Learned estimates of DFT results for materials that may not exist

With ML-DFT-HSE06, we obtain for KV2O4(IO3)3 (P-43m, No. 215) an estimated band gap of 3.6 eV.
With ML-DFT-HSE06, we obtain for Bi2NiRuO6 (bismuth nickel ruthenium oxide) (C222, No. 21) an estimated band gap of 1.5 eV.
With ML-DFT-HSE06, we obtain for C10H8AuCl2Br3O3 (C2/c, No. 15) an estimated band gap of 2.5 eV.
Calculations on Ca3PbS4 (calcium lead sulfide) (Pm, No. 6) with ML-DFT-HSE06 yield an estimated band gap of 2.2 eV.
Calculations on Li5NbO5 (lithium niobium oxide) (P-1, No. 2) with ML-DFT-HSE06 yield an estimated band gap of 5.2 eV.
Calculations on NaCuGaF6 (P42nm) with ML-DFT-HSE06 yield an estimated band gap of 4.5 eV.
Calculations on BaMn2O(PO4)2 (Pnma, No. 62) with ML-QSGW yield an estimated band gap of 4.6 eV.
With ML-GW (G₀W₀@r2SCAN), we obtain for ZnBi6V4O20 (P-1) an estimated band gap of 4.3 eV.
Calculations on the Y-Zr-Co-Zn compound YZrCo2Zn (Imm2, No. 44) with ML-DFT-HSE06 yield an estimated band gap of 0.0 eV.
With ML-HSE06+D3, we obtain for Bi2ZnS4 (R-3m) an estimated band gap of 1.4 eV.
Calculations on CsHfReAs4 (Pna21) with ML-DFT-HSE06 yield an estimated band gap of 0.7 eV.
Calculations on InSi3C3N (Pmm2) with ML-DFT-HSE06 yield an estimated band gap of 2.2 eV.